Within ML-r²SCAN, Fe4AgSb2Pd6(101) surface [#123] is found to have a work function Φ of 4.44 eV.